crystal; space group; method; remark; result
OSTlY; P1, no. 1; ML-r2SCAN+rVV10; -; density 6.40 g/cm³
CdCuO2; Pmc21, no. 26; ML-r²SCAN; -; highest polar longitudinal frequency 595 cm-1
Ca2Mn2Si2C; C2/m; ML-r²SCAN; -; largest spin moment within a sphere 2.38 μB
Ca4Ga10Ir7Pd; P213; ML-r²SCAN; -; interband ε2 (1.25 eV) 29.6
Al5O12Rh2; I4mm, no. 107; ML-r²SCAN; -; cohesive energy 5.69 eV/atom
CsGeIO2; Cm; ML-HSE; -; estimated least direct gap with spin-orbit coupling 3.92 eV
cubic LuRh2 (110) on top of cubic C (110), coincidence cell 3; -; ML-r2SCAN+rVV10 with HSE06 band edges; this method failed a lab check; hole barrier 1.06 eV
Au3Cu2Pt13; P31m, no. 157; ML-r²SCAN; -; largest atomic moment 0.232 μB